Estimates from a network trained on simulations for known or invented materials (not calculations)

[ML-r²SCAN+rVV10] a-Ta2O5-WO3-B2O3 (molar ratio 73.9:19.8:6.3) (remark: a learned potential made the glass): density = 6.91 g/cm³
[ML-HSE06 with spin–orbit coupling] In0.375Al0.625As0.75P0.25/In0.3125Al0.1875Ga0.5As interface on a (110) GaAs substrate (remark: this method failed a lab check): hole barrier from the first layer into the second = -0.35 eV
[ML-vdW-DF-cx] Sc6B4Te18Mo4Ir5 in C2/m: predicted band gap = 0.00 eV
[ML-r²SCAN+rVV10] ML ZrS3/TiS2: unrelaxed work of separation = 0.27 J/m²
[ML-r²SCAN+rVV10 with HSE06 band edges] rock salt-structured LiCl(001)/Ir(001) interface: electron barrier = 4.24 eV
[ML-DFT (r2SCAN)] K7Na3Al7P18 in P21/m: bulk modulus = 36.1 GPa
[ML-r²SCAN+rVV10 with HSE06 band edges] ML BiOI/Pt(100) (remark: this method failed a lab check): electron barrier = -0.25 eV
[ML-DFT (r2SCAN)] MgTi4N4 in #87: resistivity at 300 K = 34.7 μΩ cm
[ML-r²SCAN+rVV10 with HSE06 band edges] TiO2(101) (rutile type)/Y(0001) interface: electron barrier = 0.36 eV
[ML-DFT (r2SCAN)] Li2BaBi2 in P4/nmm, (001) surface: work function = 2.66 eV
[ML-r²SCAN with HSE06 band edges] Hf2ON2 in #139, Mg substituting for Hf, growth conditions most conducive to defect formation (remark: further charges may be stable): formation energy with Fermi level in mid gap = 3.62 eV
[ML-r²SCAN+rVV10 with HSE06 band edges] F-43m CdSe(110)/P-1 HfZrO4(001) [baddeleyite (001)] heterostructure, lattice match 2: valence offset (film less substrate) = 2.09 eV
[ML-r²SCAN+rVV10 with HSE06 band edges] Sr5Y2Bi3I3F4 in #9, Te substituting for Bi (remark: further charges may be stable): transition level above valence band (+1/0) = 1.29 eV
[ML-DFT (r2SCAN)] Co(Ti) alloy at 800 K: free energy of segregation to grain boundaries = -0.35 eV
[ML-DFT (r2SCAN)] Ta3CN in R3m: shear modulus = 143 GPa
[ML-r²SCAN+rVV10] RhIrCl6 in C2/c: predicted band gap = 1.53 eV